Crystal; Space group; Method; Formation energy from the elements [eV per atom]
trigonal Sr₃Tl₃Cu₃Ni₃Te₁₁; P3m1, No. 156; ML-r²SCAN; -0.61
NaAmSnO4; Pnma; ML-r²SCAN; -2.34